These calculated values have been blurred a little, so none is exact

When interstitial H in cubic ZnS is calculated with approximate HSE06, the ε(+1/-1) above the valence band maximum is 2.23 eV.

When the Ge_Zr-Nb_Zr complex in m-ZrO2 is calculated with approximate HSE06, the location of ε(+2/+1) above the valence band edge is 0.68 eV.

When substitutional nitrogen on the germanium sublattice beside substitutional carbon on the germanium sublattice in diamond-cubic Ge is calculated with approximate HSE06, the E(-2/-3) − E_VBM is 0.5 eV.

We ran approximate HSE06 on Sc on the Si site beside Mg replacing a Si atom in 4H-SiC and found that its transition level above valence band (0/-1) is 0.58 eV.

We ran approximate HSE06 on the C_Si-Ga_Si pair in α-quartz SiO2 in P3221 (remark: the host may rearrange around C_Si–Ga_Si(+1)) and found that its thermodynamic charge transition level (+1/0) from the valence band is 0.28 eV.

When a V_O vacancy beside a F atom occupying an O site in HfZrO4 in Pc (an ordered alloy) is calculated with approximate HSE06, the transition level above valence band (+3/+2) is 3.73 eV.

We ran approximate HSE06 on a nitrogen atom at an interstitial site beside tin on the silicon site in silicon and found that its ε(+1/0) referenced to the valence band edge is 0.4 eV.

We ran approximate HSE06 on the Hf_Al-O_i pair in alpha-Al2O3 (remark: the host may rearrange around Hf_Al–O_i(-2)) and found that its -1/-2 level relative to the VBM is 7.82 eV.

We ran approximate HSE06 on a complex of a F_O substitution and In on the Hf site in monoclinic HfO2 and found that its position of the +1/0 level above the VBM is 0.16 eV.

When O on F's site next to interstitial H in fluorite CaF2 is calculated with approximate HSE06, the +2/+1 level, VBM-referenced is 0.5 eV.

When the Ca_Ga-Mg_Ga complex in β-Ga2O3 in C2/m is calculated with approximate HSE06, the ε(-1/-2) above the valence band maximum is 0.8 eV.

We ran approximate HSE06 on the 1NN complex of the B-on-N substitution with the V_N defect in h-BN and found that its position of the +1/0 level above the VBM is 2.35 eV.